Calculated results with some random noise added

We ran approximate r2SCAN on diffusing Zn interstitials with charge 0 in Al2O3 [C2/m] (θ-phase) and found that its migration enthalpy (along [0 1 0]) is 0.39 eV.

When boron migration by the interstitial mechanism in La2O3 [P-3m1] (hexagonal, charge -1, unpaired electrons: 2) is calculated with approximate r2SCAN (remark: If the spin changes on the way, to 0 unpaired electrons, the barrier in r2SCAN could be as low as 1.32 eV; If the spin changes on the way, to 0 unpaired electrons, the barrier in HSE06 could be as low as 1.39 eV), the hopping barrier for long-range diffusion (within the (0 0 1) plane) is 1.78 eV.

When the first-neighbour pair formed by an extra C atom between lattice sites and Mg occupying one Si site in 4H-SiC is calculated with approximate HSE06 (remark: Mg_Si–C_i can rearrange into a lower defect), the binding energy of the -2 complex is 1.31 eV.

When a C atom occupying an O site paired with a Nb atom occupying a Hf site in monoclinic HfO2 is calculated with approximate HSE06, the fixed-charge binding energy for C_O(-2) + Nb_Hf(-1) → C_O–Nb_Hf(-3) is -0.36 eV.